Read every value below as a machine-learned estimate of what the stated method would give, not as a calculation or measurement. Some random noise has been added.

With estimated HSE06, the complex binding energy (sum of the two neutral formation energies minus that of the neutral pair) for the 1NN complex of a substitutional In atom with Mg substituting for Ge in Ge (Fd-3m) is 0.69 eV.
The entry for the defect in Si (Fd-3m) made by adding one Ta atom in an interstitial position to a vacant site bordered by one B in substitutional positions records the estimated HSE06 attachment energy (one extra neutral interstitial joining a neutral cluster, positive if bound) as 3.81 eV.
Q: What is the estimated HSE06 trapping energy (energy released when the neutral cluster binds one more neutral interstitial) for the defect in Ge made by adding Ru at an interstitial site to a cluster of two C substituted next to a vacancy? A: 4.0 eV.
We consider the BiAlV complex in Ge (Fd-3m), for which the estimated HSE06 vacancy-dopant cluster binding energy (amount by which the neutral cluster lies below all its isolated neutral parts) is 2.2 eV.
System: the complex formed when interstitial Ti joins the dopant-decorated vacancy In4V in germanium; functional: estimated HSE06; attachment energy (one extra neutral interstitial joining a neutral cluster, positive if bound): 1.6 eV.
We consider Cr on the Si sublattice and the Co interstitial on neighbouring sites in Si (remark: all defects neutral), for which the estimated HSE06 pair binding energy is 1.6 eV.
Turning to an extra Cu atom between lattice sites and W on the Si sublattice in adjacent positions in the silicon lattice, the estimated HSE06 pair stabilization energy (energy saved by combining two neutral defects into a neutral complex) amounts to 1.57 eV.
